- a-(SiO2)0.958(Y2O3)0.042: an ML model of a learned potential density 2.38 g/cm³
- AlN(0001) covered by C49-TiSi2: ML-r²SCAN with HSE06 band edges (remark: this method failed a lab check) electron barrier 2.62 eV
- SrSc4O6F2 (P-1), (001) surface: ML-r²SCAN+rVV10 ionization energy 5.71 eV
- TaV2O6 (P42/mnm, No. 136): ML-HSE06 estimated band gap 1.35 eV
- Cs2KScCl6 (P-1, No. 2): ML-HSE06 estimated band gap 5.67 eV
- BaZr2N2(01-15) surface (R-3m, No. 166): ML-r²SCAN surface energy 0.81 J/m2
- I23 Bi12GeO20(110) on P63/mmc Mg(0001): ML-r²SCAN+rVV10 (remark: this method failed a lab check) work of separation 1.72 J/m²
- Cu3Au(111) on HfO2(−111) (baddeleyite structure): ML-r²SCAN+rVV10 (remark: this method failed a lab check) work of separation 0.94 J/m²
- SrCa3GeSi(10-1) surface (P21/m, No. 11): ML-RPBE adsorption energy of H by RPBE -0.35 eV
- Cr3BiSe2(11-20) surface (P63/mmc, No. 194): ML-r²SCAN+rVV10 surface energy 0.82 J/m2
- Cd2Be2TeSe3 (C2, No. 5): ML-r²SCAN+rVV10 estimated band gap 2.15 eV
- Fm-3m NaCl(100) on P-3m1 Sm2O2S(0001), fit 3: ML-r²SCAN+rVV10 with HSE06 band edges (remark: 4f levels left out) valence offset (film less substrate) -1.99 eV
- AlAs0.5Sb0.5–CdSe heterointerface on a (001) GaSb substrate: ML-HSE06 with spin–orbit coupling (remark: this method failed a lab check) electron barrier from the first layer into the second -0.93 eV
- In2HfN2Se2 (P-1, No. 2): ML-r²SCAN electronic permittivity 8.1
- a-(SiO2)0.906(Al2O3)0.042(HfO2)0.052: ML-r²SCAN+rVV10 (remark: a learned potential made the glass) formation energy -3.01 eV/atom
- CaCdZnAs2 (P3m1, No. 156): ML-r²SCAN+rVV10 (remark: without LO-TO splitting) highest zone-center phonon frequency 218 cm-1
- SiGe(001) covered by YAs: ML-r²SCAN with HSE06 band edges (remark: this method failed a lab check) electron barrier 0.46 eV
- Mn5Fe(131) surface (Cmmm, No. 65): an ML model of the study of adsorption in HSE06 (starting from r²SCAN+rVV10's structures) adsorption energy of CO by HSE06 -1.82 eV
- Pr3Pt3P4 (I-43d), (110) surface: ML-RPBE adsorption energy of C by RPBE 2.95 eV
- TcNi3W6 (R3m, No. 160): ML-r²SCAN (remark: without LO-TO splitting) highest zone-center phonon frequency 299 cm-1
- GaSb(001) covered by Sb: ML-r²SCAN interface energy 0.54 J/m²
- Pu2CrFeAg2O8 (P-1, No. 2): ML-r²SCAN (remark: without LO-TO splitting) highest zone-center phonon frequency 651 cm-1
- Sc2InNi5BiTe2 (Immm, No. 71): ML-PBEsol bulk modulus 101 GPa
- K16O7(O2) (I4/mmm, No. 139): ML-r²SCAN static dielectric constant 10.0
- Hf4Sc6Si2SnTe8 (C2/m, No. 12): ML-r²SCAN+rVV10 bulk modulus 69 GPa
- R-3 ScCl3(0001) on Pca21 Bi2MoO6(110): ML-r²SCAN+rVV10 with HSE06 band edges valence offset (film less substrate) -1.92 eV
- ZnTe(001) covered by ZrPd3: ML-r²SCAN with HSE06 band edges (remark: this method failed a lab check) electron barrier 1.21 eV
- ordered AlSb0.25P0.75 (P-43m, No. 215), Sb interstitial, at the defect's most favorable μ limit: ML-r²SCAN+rVV10 with HSE06 band edges (remark: further charges may be stable) formation energy with Fermi level in mid gap 3.71 eV
- In0.125Ga0.875As0.1875Sb0.8125–GaSb heterointerface on a (110) InAs substrate: ML-HSE06 with spin–orbit coupling (remark: this method failed a lab check) hole barrier from the first layer into the second -0.08 eV
- Cs2BeF4 (Pnma, No. 62): ML-HSE06 electronic permittivity 2.13
- Na2HgO2(001) (I4/mmm)/SrCaSi(001) (Pnma) junction: ML-r²SCAN+rVV10 with HSE06 band edges valence offset (film less substrate) -2.17 eV
- KTaO3–Sr0.5Ca0.5Sn0.25Ti0.75O3 heterointerface on a (001) YInO3 substrate: an ML model of a dielectric-dependent hybrid with spin–orbit coupling (remark: this method failed a lab check) hole barrier from the first layer into the second -0.07 eV